A machine-learned model estimated all of the following values to approximate the stated functional; they are not calculations or measurements. Some random noise has been added.

Going by surrogate r2SCAN+rVV10, the relaxed separation work (lower of the values for leaving the impurity on the film or on the substrate) for an overlayer of Co(0001) on B-type pentoxide-type Ta2O5(100) with 8.7 atoms/nm² of O at the buried interface (remark: this method failed a lab check: a work of adhesion's change between two substrates) should be about 0.7 J/m².
Entry for Rh(111) on rock salt-type LiF(001) with S at a coverage of 0.14 ML trapped beneath the film (remark: this method failed a lab check: a work of adhesion's change between two substrates): surrogate r2SCAN+rVV10 relaxed work of adhesion = about 0.3 J/m².
For Ga(010) deposited over a sheet density of 5.1e14 O atoms per cm² on Y2O3(110) (bixbyite structure) (remark: this method failed a lab check: a work of adhesion's change between two substrates), surrogate r2SCAN+rVV10 gives the relaxed work of adhesion as about 2.2 J/m².
Note on the Cu(001)/Al-ended 211 MAX-type V2AlC(0001) junction incorporating 7.0 atoms of F per square nanometre (remark: not checked against measurements): relaxed separation energy per unit area with surrogate r2SCAN is 0.9 J/m2.
If you need the impurity-modified work of separation for the interface between Cu3Au(111) and ZrO2(101) (tetragonal zirconia structure) containing 13.2 H atoms per square nanometre (remark: not checked against measurements), surrogate r2SCAN gives 0.32 J/m2.
